Machine-learning estimates, not calculations

When vacancy-assisted diffusion of substitutional As on Si sites in SiC [F-43m, no. 216] (3C, +3 charge state) is calculated with ML-estimated r2SCAN meta-GGA, the migration barrier is 6.66 eV.
When Ru migration by the interstitial mechanism in ZnTe [F-43m] (zinc-blende, charge +3) is calculated with ML-predicted r2SCAN meta-GGA, the migration barrier is 1.13 eV.
When B on Si's site next to Cu on Si's site in Si2N2O [Cmc21] is calculated with ML-predicted HSE06 hybrid DFT (remark: shallow levels aren't counted), the transition level above valence band (+1/0) is 0.38 eV.
We ran ML-estimated r2SCAN meta-GGA on Ni migration by the interstitial mechanism in InP [F-43m] (zinc-blende, charge +1) and found that its migration barrier is 0.51 eV.
We ran ML-estimated HSE06 hybrid DFT on the Ba_Hf–Be_i complex in monoclinic HfO2 and found that its binding energy (positive if they attract) (between neutral defects) is 6.93 eV.
When the C_O–Sr_Si complex in low quartz (SiO2) is calculated with ML-estimated HSE06 hybrid DFT, the binding energy (positive if they attract) (Fermi level at the conduction band's bottom) is -2.41 eV.
When the Be_Si–Se_Si complex in diamond cubic Si is calculated with ML-predicted HSE06 hybrid DFT, the binding energy (positive if they attract) (between neutral defects) is 3.55 eV.
We ran surrogate r2SCAN meta-GGA on interstitial O (O_i) diffusion in C [Fd-3m, no. 227] (diamond-cubic, neutral) and found that its migration barrier is 3.19 eV.
When interstitial W (W_i) diffusion in Al2O3 [R-3c, no. 167] (corundum, +6 charge state) is calculated with estimated r2SCAN meta-GGA, the migration barrier is 4.9 eV.
When the In_Hf–Sc_Hf complex in ordered Hf0.5Zr0.5O2 [Pc, no. 7] (an ordered alloy) is calculated with ML-predicted HSE06 hybrid DFT, the binding energy (positive if they attract) (In_Hf(0) + Sc_Hf(0) → In_Hf–Sc_Hf(0)) is 0.85 eV.
When the As_Ga–H_i complex in monoclinic Ga2O3 is calculated with surrogate HSE06 hybrid DFT, the binding energy (positive if they attract) (between neutral defects) is 0.44 eV.
We ran ML-estimated HSE06 hybrid DFT on the Ge_W–La_W complex in 2H-WSe2 (remark: shallow levels aren't counted) and found that its transition level above valence band (0/-1) is 0.42 eV.
We ran ML-predicted HSE06 hybrid DFT on interstitial Na (Na_i) diffusion in MgO [Fm-3m, no. 225] (rock-salt, +1 charge state) and found that its migration barrier is 1.05 eV.
When La on W's site next to a vacancy of S in 2H-WS2 [P63/mmc] is calculated with surrogate HSE06 hybrid DFT, the binding energy (positive if they attract) (between neutral defects) is 1.25 eV.
When the Al_Ge–C_i complex in diamond-cubic Ge is calculated with ML-estimated HSE06 hybrid DFT, the binding energy (positive if they attract) (Fermi level at the valence band's top) is 0.98 eV.
When the Cd_Ga–Se_P complex in zinc-blende GaP [F-43m, no. 216] is calculated with estimated HSE06 hybrid DFT, the binding energy (positive if they attract) (Cd_Ga(-1) + Se_P(+1) → Cd_Ga–Se_P(0)) is 0.58 eV.
We ran ML-predicted HSE06 hybrid DFT on the Ga_Ca–S_F complex in cubic CaF2 (remark: shallow levels aren't counted) and found that its transition level above valence band (+1/0) is 3.67 eV.
We ran ML-predicted r2SCAN meta-GGA on W migration by the vacancy mechanism in BeO [P63mc] (wurtzite, on Be's site, paired with a vacancy of Be, charge -2) and found that its migration barrier is 2.53 eV.
We ran estimated HSE06 hybrid DFT on C on O's site next to Te on O's site in α-SnO [P4/nmm] and found that its binding energy (positive if they attract) (C_O(+4) + Te_O(0) → C_O–Te_O(+4)) is 0.74 eV.
We ran ML-HSE06 hybrid DFT on the P_Te–W_Cd complex in zinc-blende CdTe and found that its binding energy (positive if they attract) (Fermi level at the valence band's top) is 0.64 eV.
We ran ML-predicted r2SCAN meta-GGA on vacancy-assisted diffusion of substitutional Ca on Zr sites in ZrO2 [P4_2/nmc, no. 137] (tetragonal, -6 charge state) and found that its migration barrier is 2.96 eV.
We ran ML-predicted HSE06 hybrid DFT on vacancy-assisted diffusion of substitutional Fe on Zn sites in ZnO [P6_3mc, no. 186] (wurtzite, -1 charge state) and found that its migration barrier is 1.15 eV.
We ran estimated r2SCAN meta-GGA on vacancy-assisted diffusion of substitutional Lu on Al sites in AlN [P6_3mc, no. 186] (wurtzite, -3 charge state) and found that its migration barrier is 2.87 eV.
We ran surrogate HSE06 hybrid DFT on Fe on In's site next to Zn on In's site in bixbyite In2O3 [Ia-3] and found that its binding energy (positive if they attract) (between neutral defects) is 0.45 eV.